# Values estimated by a neural network (not first-principles results)

[an ML model of a learned potential] melt-quenched amorphous Se-Si (12 at.% Si, balance Se): mass density = 3.73 g/cm^3
[ML-r²SCAN+rVV10 with HSE06 band edges] Fm-3m KBr(110) on Fm-3m BaF2(110): valence-band offset (KBr minus BaF₂) = 2.74 eV
[ML-r²SCAN] HfNi₁₂Ga₃ (111) in No. 229: E_surf = 2.07 J m-2
[an ML model of a dielectric-dependent hybrid + SOC] K₀.₅Ag₀.₅TaO₃–PbHf₀.₂₅Ti₀.₇₅O₃ heterointerface on a (001) LaAl₀.₇₅Ga₀.₂₅O₃ substrate (remark: this method failed a lab check): valence-band offset (K₀.₅Ag₀.₅TaO₃ minus PbHf₀.₂₅Ti₀.₇₅O₃) = -0.79 eV
[ML-r²SCAN+rVV10] Si₂Sn₆HgS in No. 160: estimated band gap = 0.00 eV
[ML-r²SCAN] ordered In₀.₈Al₀.₂N in No. 4 (remark: without LO-TO splitting): highest phonon wavenumber at q = 0 (without LO–TO splitting) = 678 cm⁻¹
[ML-r²SCAN] TiAuZnGa in No. 47: shear modulus of elasticity = 57 GPa
[ML-DD-RSH-CAM] Mn₁₀Nb₇Au₇Se₂S₂₉ in No. 23, Hᵢ (remark: further charges may be stable): charge-state transition level (+/0) referenced to the VBM = 1.24 eV
[an ML model of a learned potential] melt-quenched amorphous Ge-Se-As (34 at.% Se and 13 at.% As, balance Ge): mass density = 4.73 g/cm^3
[ML-HSE06 + SOC] In0.4375Ga0.5625As/Al0.125Ga0.875As0.25P0.5Sb0.25 on GaAs(001) (remark: this method failed a lab check): valence-band offset (In₀.₄₃₇₅Ga₀.₅₆₂₅As minus Al₀.₁₂₅Ga₀.₈₇₅As₀.₂₅P₀.₅Sb₀.₂₅) = 0.10 eV
[ML-GGA-PBEsol] Ti₂ZrNi₉ in No. 164: estimated band gap = 0.00 eV
[ML-r²SCAN] Ti₃TaCo₂ in No. 123: formation enthalpy = -0.22 eV atom⁻¹
[ML-r²SCAN with HSE06 band edges] dicalcium germanate (Ca₂GeO₄) in No. 139, V_O (remark: further charges may be stable): charge-state transition level (+/0) referenced to the VBM = 3.11 eV
[ML-GGA-PBEsol] europium disilicide (EuSi₂) in No. 141, (110) surface: E_surf = 0.98 J m-2
[ML-r²SCAN] melt-quenched amorphous Al-Ta-O (cation ratio Al:Ta = 78:22) (remark: a learned potential made the glass): static dielectric constant = 10.7
[ML-r²SCAN+rVV10] Ba3GaN3 in P21/c, (10-2) surface: E_surf = 0.65 J m-2